* Mg$_{2}$Pt$_{4}$B in Cmmm, no. 65, pair of Mg_B and B_Mg antisite defects, charge: 0: ML-r2SCAN formation energy of a pair of neighbouring anti-site defects 2.0 eV
* Ti2FeCu4B2 in Pc, Cu and Ti on each other's sites, charge: 0: ML-r2SCAN formation energy of a pair of neighbouring anti-site defects 1.3 eV
* TiAsTe in Immm, no. 71, pair of As_Te and Te_As antisite defects, charge: 0: ML-r2SCAN formation energy of a pair of neighbouring anti-site defects 1.0 eV
* Mn$_{4}$Co$_{8}$Si$_{3}$B in Pm-3m, no. 221, pair of Mn_Si and Si_Mn antisite defects, charge: 0: ML-r2SCAN formation energy of a pair of neighbouring anti-site defects 0.9 eV
* PrLuO$_{3}$ perovskite, pair of Lu_Pr and Pr_Lu antisite defects, charge: 0: ML-r2SCAN formation energy of a pair of neighbouring anti-site defects 1.5 eV
* Hg$_{2}$SnGeAs$_{4}$ in I-4, no. 82, pair of Ge_Sn and Sn_Ge antisite defects, charge: 0: ML-r2SCAN+rVV10 formation energy of a pair of neighbouring anti-site defects 0.1 eV
* Sc$_{3}$Fe in Pm-3n, no. 223, pair of Fe_Sc and Sc_Fe antisite defects, charge: 0: ML-r2SCAN formation energy of a pair of neighbouring anti-site defects 1.7 eV
* SrGa$_{3}$ in P6$_{3}$/mmc, no. 194, pair of Ga_Sr and Sr_Ga antisite defects, charge: 0: ML-r2SCAN formation energy of a pair of neighbouring anti-site defects 2.9 eV
* Zr2Mn3Ru in R-3m, Ru and Mn on each other's sites, charge: 0: ML-r2SCAN formation energy of a pair of neighbouring anti-site defects 0.1 eV
* CrPtRh$_{6}$ in P4/mmm, no. 123, pair of Pt_Cr and Cr_Pt antisite defects, charge: 0: ML-r2SCAN formation energy of a pair of neighbouring anti-site defects 0.1 eV
* LiYZn$_{2}$Ni$_{2}$ in Fm-3m, no. 225, pair of Zn_Y and Y_Zn antisite defects, charge: 0: ML-r2SCAN formation energy of a pair of neighbouring anti-site defects 1.6 eV
* Ni$_{2}$GePt in Pmn2$_{1}$, no. 31, pair of Ge_Pt and Pt_Ge antisite defects, charge: 0: ML-r2SCAN formation energy of a pair of neighbouring anti-site defects 1.2 eV
* AlAsSe$_{3}$ in Pnma, no. 62, pair of As_Al and Al_As antisite defects, charge: 0: ML-r2SCAN+rVV10 formation energy of a pair of neighbouring anti-site defects 0.9 eV
* RhAsS in Pca2$_{1}$, no. 29, pair of S_Rh and Rh_S antisite defects, charge: 0: ML-r2SCAN+rVV10 formation energy of a pair of neighbouring anti-site defects 5.0 eV
* SrMg$_{2}$WO$_{6}$ in P2$_{1}$/c, no. 14, pair of Sr_Mg and Mg_Sr antisite defects, charge: 0: ML-r2SCAN formation energy of a pair of neighbouring anti-site defects 1.9 eV
* Sc$_{2}$Te$_{2}$S in Ibca, no. 73, pair of Sc_S and S_Sc antisite defects, charge: 0: ML-r2SCAN formation energy of a pair of neighbouring anti-site defects 5.4 eV
* Sc$_{2}$ZrO$_{5}$ in P31m, no. 157, pair of Sc_Zr and Zr_Sc antisite defects, charge: 0: ML-r2SCAN formation energy of a pair of neighbouring anti-site defects 0.2 eV
* TiNbGe$_{2}$As$_{2}$ in P4mm, no. 99, pair of As_Ge and Ge_As antisite defects, charge: 0: ML-r2SCAN formation energy of a pair of neighbouring anti-site defects 0.4 eV
* calcium stannate in R3c, no. 161, pair of Ca_Sn and Sn_Ca antisite defects, charge: 0: ML-r2SCAN formation energy of a pair of neighbouring anti-site defects 2.1 eV
* HfReSr in P-62m, Hf and Re on each other's sites, charge: 0: ML-r2SCAN formation energy of a pair of neighbouring anti-site defects 1.5 eV
* Fe$_{4}$GaSn$_{3}$ in Pmmm, no. 47, pair of Sn_Ga and Ga_Sn antisite defects, charge: 0: ML-r2SCAN formation energy of a pair of neighbouring anti-site defects 0.2 eV
* C12H8N2O6U in Cc, H and U on each other's sites, charge: 0: ML-r2SCAN formation energy of a pair of neighbouring anti-site defects 5.2 eV
* Sr$_{3}$Cu$_{4}$Si$_{12}$ in Cmce, no. 64, pair of Cu_Si and Si_Cu antisite defects, charge: 0: ML-r2SCAN formation energy of a pair of neighbouring anti-site defects 0.7 eV
* In3AuO6 in Ia-3, Au and In on each other's sites, charge: 0: ML-r2SCAN formation energy of a pair of neighbouring anti-site defects 1.8 eV
* tin tungstate in I4$_{1}$md, no. 109, pair of W_Sn and Sn_W antisite defects, charge: 0: ML-r2SCAN formation energy of a pair of neighbouring anti-site defects -0.1 eV
* AlNi$_{6}$Ga$_{5}$ in Cmmm, no. 65, pair of Ga_Al and Al_Ga antisite defects, charge: 0: ML-r2SCAN formation energy of a pair of neighbouring anti-site defects 0.0 eV
* NiOsF$_{6}$ in R-3, no. 148, pair of Ni_Os and Os_Ni antisite defects, charge: 0: ML-r2SCAN+U formation energy of a pair of neighbouring anti-site defects 2.4 eV
* Hf$_{2}$ON$_{2}$ in P1, no. 1, pair of N_O and O_N antisite defects, charge: 0: ML-r2SCAN formation energy of a pair of neighbouring anti-site defects -0.1 eV
* RbAmO2 in R-3m, Am and Rb on each other's sites, charge: 0: ML-r2SCAN formation energy of a pair of neighbouring anti-site defects 2.2 eV
* ZrNi$_{5}$Al$_{4}$ in P4/mmm, no. 123, pair of Al_Ni and Ni_Al antisite defects, charge: 0: ML-r2SCAN formation energy of a pair of neighbouring anti-site defects 1.1 eV
* TiY$_{2}$ in I4/mcm, no. 140, pair of Y_Ti and Ti_Y antisite defects, charge: 0: ML-r2SCAN formation energy of a pair of neighbouring anti-site defects 1.1 eV
* Ca$_{6}$AgAu$_{2}$ in Immm, no. 71, pair of Ag_Au and Au_Ag antisite defects, charge: 0: ML-r2SCAN formation energy of a pair of neighbouring anti-site defects 0.1 eV